Machine-learning estimates, not calculations

A cadmium–tantalum defect pair ($\mathrm{Cd_{Hf}}$–$\mathrm{Ta_{Hf}}$) in monoclinic hafnium(IV) oxide (space group P2$_1$/c) was studied in ML-predicted HSE06 hybrid DFT, where its pairing energy (energy released on pairing) for ($\mathrm{Cd_{Hf}}$–$\mathrm{Ta_{Hf}}$)$^{×}$ from $\mathrm{Cd_{Hf}}$′ + $\mathrm{Ta_{Hf}}^{•}$ equals 0.41 eV.